Output of a DFT surrogate for known or invented materials (not simulated directly)

1. Pnma TiSi(001) on R-3m RbYS2(10-14): ML-r2SCAN+rVV10 shortest distance across 2.4 Å